ML-r²SCAN predicts that Ta4Fe3Ni3Ru2 (space group C2) has a states at Fermi level of 0.6 per eV per atom.
ML-r2SCAN shifted to the HSE06 gap predicts that LuAg$_{3}$F$_{6}$ (lutetium silver fluoride) (space group #14) has a Abbe number of 42.
ML-HSE06 predicts that ZnMo$_{2}$O$_{7}$ (zinc molybdenum oxide) (space group #4) has an electronic polarisability of 16 Å³ per formula unit.
ML-r²SCAN predicts that ZrCO4 (space group Cmmm) has an electron polaron mass of 1.7 m_e.
ML-r2SCAN+U shifted to the HSE06 gap gives Co$_{2}$Si$_{2}$O$_{5}$(SeO$_{3}$)$_{2}$ (space group #11) an efficiency of an ideal solar cell 0.5 μm thick by direct absorption of 0 %.
ML-r2SCAN+rVV10 gives MnInICl (space group #160) an electron density of states mass of 3 m_e.
ML-r²SCAN gives LaScAu2 (space group P4/mmm) a mean interband ε2 from 800 to 2500 nm of 32.
ML-r²SCAN predicts that NiMg2Sn2 (space group Cmcm) has a reflectance (550 nm) of 63 %.